Estimates for ideal, clean interfaces

Au(111) deposited on ScPd$_3$(111) by estimated r2SCAN+rVV10 → work of separation 3.01 J/m²
Co$_2$FeSi(100) deposited on Cu$_2$CdSnTe$_4$(001) by estimated r2SCAN+rVV10 (remark: this method failed a lab check: work of separation) → work of separation 1.64 J/m²
Cmcm TiSi2(010) on Pnnm CrB4(100) by estimated r2SCAN+rVV10 → work of separation 4.47 J/m²
I4/mmm ZrH2(101) on P4/mbm Ta3B2(100) by estimated r2SCAN+rVV10 → work of separation 3.68 J/m²
P-62m Pd2Ge(11-21) on P42/mnm TaO2(101) by estimated r2SCAN+rVV10 → work of separation 2 J/m²
ErAs(100) deposited on CsH(100) by estimated r2SCAN+rVV10 (remark: this method failed a lab check: work of separation) → work of separation 0.38 J/m²
Cmcm CsCuO(100) on Pm-3m Ca3SnO(110) by estimated r2SCAN+rVV10 → work of separation 0.7 J/m²
RbLaSe$_2$(0001) deposited on CdBr$_2$(0001) by estimated r2SCAN+rVV10 → work of separation 0.13 J/m²